- Pr2 S1 Te2 in Ibam: ML-r²SCAN+rVV10 (remark: 4f levels left out) first-order pressure coefficient of the electronic gap -69 meV/GPa